Calculated results with some random noise added

CaF2 (Fm-3m), La on Ca's site next to interstitial H; approximate HSE06 (remark: the host may rearrange around La_Ca–H_i(-1)); binding energy (energy released on pairing) for (La$_{Ca}$–H$_{i}$)$^{-1}$ from La$_{Ca}^{0}$ + H$_{i}^{-1}$ 0.94 eV
wurtzite AlN, Be substituting for Al complexed with an Al-site vacancy (BeAl–VAl); approximate HSE06 (remark: Be_Al–v_Al can rearrange into a lower defect; v_Al can rearrange into a lower defect); binding energy (energy released on pairing) for (Be$_{Al}$–V$_{Al}$)$^{0}$ from Be$_{Al}^{0}$ + V$_{Al}^{0}$ 0.68 eV
diamond cubic Si, Zn on a lattice site complexed with a native Si interstitial (Zn$_{Si}$–Si$_{i}$); approximate HSE06 (remark: Zn_Si–Si_i(0) has rearranged away from the named sites); binding energy (energy released on pairing) for Fermi level at the conduction band minimum 2.52 eV
sinoite (N$_{2}$OSi$_{2}$), B substituting for Si complexed with H in an interstitial position (B$_{Si}$–H$_{i}$); approximate HSE06 (remark: B_Si–H_i(-2) is lower with its parts further apart); binding energy (energy released on pairing) for (B$_{Si}$–H$_{i}$)$^{-2}$ from B$_{Si}^{-1}$ + H$_{i}^{-1}$ -0.46 eV
monoclinic HfO2 (P21/c), C on O's site next to interstitial Cu; approximate HSE06 (remark: a level of C_O–Cu_i may be missing); binding energy (energy released on pairing) for neutral defects 4.09 eV
cuprite (Cu$_{2}$O), oxygen divacancy (VO–VO); approximate HSE06; binding energy (energy released on pairing) for neutral defects 0.66 eV
cubic AlAs, O substituting for As complexed with O substituting for As (OAs–OAs); approximate HSE06 (remark: the host may rearrange around O_As–O_As(0)); binding energy (energy released on pairing) for neutral defects 1.44 eV
β-N$_{4}$Si$_{3}$ (P6$_{3}$/m, No. 176), B substituting for Si complexed with H in an interstitial position (B$_{Si}$–H$_{i}$); approximate HSE06; binding energy (energy released on pairing) for Fermi level at the valence band maximum 0.28 eV
wurtzite GaN (P6$_{3}$mc, No. 186), Ca substituting for Ga complexed with Sn substituting for Ga (CaGa–SnGa); approximate HSE06; binding energy (energy released on pairing) for Fermi level at the valence band maximum 0.08 eV
4H-CSi, N substituting for C complexed with a Si-site vacancy (NC–VSi); approximate HSE06 (remark: N_C–v_Si can rearrange into a lower defect; v_Si can rearrange into a lower defect); binding energy (energy released on pairing) for (N$_{C}$–V$_{Si}$)$^{-1}$ from N$_{C}^{+1}$ + V$_{Si}^{-2}$ 2.5 eV
bixbyite In$_{2}$O$_{3}$, Zr substituting for In complexed with a native O interstitial (Zr$_{In}$–O$_{i}$); approximate HSE06; binding energy (energy released on pairing) for Fermi level at the host's own trapped hole's level -0.39 eV
GaInO$_{4}$Zn (P2/m, No. 10), Al substituting for Ga complexed with a Zn-on-Ga antisite defect (AlGa–ZnGa), alloy with ordered site occupancy; approximate HSE06; binding energy (energy released on pairing) for neutral defects 0.48 eV
HfZrO4 (Pc), La on Zr's site next to La on Zr's site, an ordered alloy; approximate HSE06 (remark: La_Zr–La_Zr(0) has rearranged away from the named sites; the host may rearrange around La_Zr–La_Zr(0)); binding energy (energy released on pairing) for neutral defects 1.2 eV
monoclinic ZrO2 (P21/c), Si on Zr's site next to Ti on Zr's site; approximate HSE06; binding energy (energy released on pairing) for Fermi level in the middle of the gap 0.05 eV
zinc-blende GaP (F-43m), Si on Ga's site next to Si on Ga's site; approximate HSE06; binding energy (energy released on pairing) for Fermi level in the middle of the gap -0.48 eV
alpha-Al$_{2}$O$_{3}$, C substituting for Al complexed with F substituting for O (CAl–FO); approximate HSE06 (remark: C_Al–F_O(-4) can rearrange into a lower defect; C_Al–F_O(-4) has rearranged away from the named sites; C_Al–F_O(-4) may not be converged; C_Al–F_O can rearrange into a lower defect; the host may rearrange around C_Al(-3)); binding energy (energy released on pairing) for (C$_{Al}$–F$_{O}$)$^{-4}$ from C$_{Al}^{-3}$ + F$_{O}^{-1}$ 5.67 eV
zinc-blende InP, Be substituting for In complexed with N substituting for P (BeIn–NP); approximate HSE06; binding energy (energy released on pairing) for neutral defects 0.03 eV
tetragonal O$_{3}$SrTi, F substituting for O complexed with Sc substituting for Ti (FO–ScTi); approximate HSE06 (remark: sensitive to the host's soft mode; the perfect host can distort, which the reference lacks); binding energy (energy released on pairing) for neutral defects 2.69 eV
zinc-blende GeSi (F$\bar{4}$3m, No. 216), Si-site vacancy complexed with H in an interstitial position (V$_{Si}$–H$_{i}$), alloy with ordered site occupancy; approximate HSE06; binding energy (energy released on pairing) for neutral defects 2.54 eV
rutile O$_{2}$Ti (P4$_{2}$/mnm, No. 136), H in an interstitial position complexed with H in an interstitial position (H$_{i}$–H$_{i}$); approximate HSE06 (remark: sensitive to the host's soft mode); binding energy (energy released on pairing) for neutral defects 0.42 eV
zinc-blende TeZn, P substituting for Te complexed with H in an interstitial position (P$_{Te}$–H$_{i}$); approximate HSE06; binding energy (energy released on pairing) for (P$_{Te}$–H$_{i}$)$^{-2}$ from P$_{Te}^{-1}$ + H$_{i}^{-1}$ -0.25 eV
C (Fd$\bar{3}$m, No. 227), Al on a lattice site complexed with Al on a lattice site (AlC–AlC); approximate HSE06; binding energy (energy released on pairing) for (Al$_{C}$–Al$_{C}$)$^{-2}$ from Al$_{C}^{-1}$ + Al$_{C}^{-1}$ -4.11 eV
α-Ge, N on a lattice site complexed with H in an interstitial position (N$_{Ge}$–H$_{i}$); approximate HSE06; binding energy (energy released on pairing) for neutral defects 1.92 eV
alpha-BeO, Be-site vacancy complexed with H in an interstitial position (V$_{Be}$–H$_{i}$); approximate HSE06; binding energy (energy released on pairing) for (V$_{Be}$–H$_{i}$)$^{-3}$ from V$_{Be}^{-2}$ + H$_{i}^{-1}$ -0.9 eV